ML estimates for real and hypothetical materials.

We ran ML-DFT-r2SCAN on triclinic Ag₃Co₃P₂S₈ (No. 1) and found that its Debye temperature from the mean phonon frequency is 436 K.
When orthorhombic SrCaSn₂O₆ (No. 26) is calculated with ML-DFT-r2SCAN, the Debye temperature from the mean phonon frequency is 622 K.
We ran ML-r2SCAN+U on monoclinic La₂ScGaO₆ (No. 14) and found that its Debye temperature from the mean phonon frequency is 602 K.
We ran ML-DFT-r2SCAN on triclinic YScCu₃SO₉ (No. 2) and found that its Debye temperature from the mean phonon frequency is 765 K.
When cubic YAs₂Sn (No. 225) is calculated with ML-DFT-r2SCAN, the Debye temperature from the mean phonon frequency is 224 K.
When monoclinic RbTlS₄ (No. 10) is calculated with ML-r2SCAN+rVV10, the Debye temperature from the mean phonon frequency is 310 K.
We ran ML-r2SCAN+rVV10 on orthorhombic Rb₂CuUS₄ (No. 70) and found that its Debye temperature from the mean phonon frequency is 302 K.
We ran ML-r2SCAN+rVV10 on monoclinic Li₂Bi₂Sb₃PS₁₂ (No. 15) and found that its Debye temperature from the mean phonon frequency is 398 K.
When rhombohedral RbYSeS (No. 160) is calculated with ML-r2SCAN+rVV10, the Debye temperature from the mean phonon frequency is 274 K.
When tetragonal PdGaPtO₆ (No. 102) is calculated with ML-DFT-r2SCAN, the Debye temperature from the mean phonon frequency is 763 K.
We ran ML-DFT-r2SCAN on rhombohedral CaSnO₃ (No. 161) and found that its Debye temperature from the mean phonon frequency is 656 K.
We ran ML-DFT-r2SCAN on orthorhombic AgMg₂Rh (No. 62) and found that its Debye temperature from the mean phonon frequency is 333 K.
We ran ML-DFT-r2SCAN on CuAlGe2S6 (C2/c) and found that its Debye temperature from the mean phonon frequency is 455 K.
We ran ML-r2SCAN+rVV10 on orthorhombic Cs₅SiP₃ (No. 62) and found that its Debye temperature from the mean phonon frequency is 252 K.
We ran ML-DFT-r2SCAN on CaP2 (I4122) and found that its Debye temperature from the mean phonon frequency is 438 K.
We ran ML-r2SCAN+rVV10 on triclinic C₁₉H₁₆N₂ (No. 2) and found that its Debye temperature from the mean phonon frequency is 2153 K.
When tetragonal Ba₂CaAsSb (No. 123) is calculated with ML-r2SCAN+rVV10, the Debye temperature from the mean phonon frequency is 187 K.
We ran ML-r2SCAN+U on monoclinic La₂AlCrSe₆ (No. 12) and found that its Debye temperature from the mean phonon frequency is 284 K.
We ran ML-r2SCAN+rVV10 on NbGa3 (P-1) and found that its Debye temperature from the mean phonon frequency is 331 K.
When tetragonal MgBe₂Zn₂Se₅ (No. 82) is calculated with ML-r2SCAN+rVV10, the Debye temperature from the mean phonon frequency is 435 K.
We ran ML-DFT-r2SCAN on monoclinic LaV₂Ge₂ (No. 12) and found that its Debye temperature from the mean phonon frequency is 344 K.
We ran ML-DFT-r2SCAN on hexagonal Sc₂TiB₄S (No. 187) and found that its Debye temperature from the mean phonon frequency is 848 K.
We ran ML-DFT-r2SCAN on orthorhombic Sr₂Sc₂O₅ (No. 74) and found that its Debye temperature from the mean phonon frequency is 587 K.
We ran ML-DFT-r2SCAN on orthorhombic YAg₂Si₂ (No. 33) and found that its Debye temperature from the mean phonon frequency is 343 K.